Estimates, from a fitted model

Each compound, then its ML-estimated Debye temperature [kelvin]
TbZn6Sn6 | 260
YKP2 | 310
NbTe13 | 150
SiMo | 600
ErRuGa5 | 330
BeCl | 330
P6/mmm TiB1.52O0.45 | 980
NdEr3CuSi7Pd6 | 330
Cmmm Ca2ErCu4O8 | 400
Fe0.32Pt0.68 | 290
Co0.7225Mn0.1275V2Se4 | 260
K(PdMo)2 | 240
H11O10Ru3 | 450
TbCu4In | 310
SrAg2Mg2 | 220
Pmma Mn3Co2Ge2 | 400
Gd0.9Tb0.1 | 170
CeRh3Hf0.7Si0.3 | 250
P-6m2 SrAl0.89Ca0.11Ge | 260
Rb(MnPt)2 | 190
HRhO2 | 510
Ca2MoO4 | 490
PdSbTm | 270
Sm2P2PdPt9 | 250
Al1.01Co0.4455Ir0.0495Ni0.495 | 520
Cr0.99Fe0.01O2 | 720
HfO0.4N1.6 | 450
Ru3P | 340
Na2Ti2Bi2O | 180
CrAs2 | 430
PtAs | 200
Hf0.943Zr0.057P0.97O0.01 | 360